These calculated values have been blurred a little, so none is exact

compound; system; theory; remark; result
4H-SiC; F_i interstitial beside S at a C site; approximate HSE06; -; neutral binding energy 3.38 eV
wurtzite GaN; carbon in place of one gallium atom next to germanium at a gallium site; approximate HSE06; -; charge-conserving binding energy for C_Ga(+1) + Ge_Ga(+1) → C_Ga–Ge_Ga(+2) -0.29 eV
polar orthorhombic HfO2; Hf-site Y with an adjacent Hf vacancy [-5]; approximate r2SCAN; "The r2SCAN search in the smaller supercell gave a path whose top lies 0.7 eV above this path's highest saddle in that same cell; The guest and the vacancy have formal charges of one sign, so they may repel, and be kept together only by the definition"; energy barrier for diffusion (excluding formation) (along [0 0 1]) 2.37 eV
diamond cubic Si; Bi on Si's site next to P on Si's site; approximate HSE06; -; binding energy (positive if they attract) (Bi_Si(0) + P_Si(+1) → Bi_Si–P_Si(+1)) 0.17 eV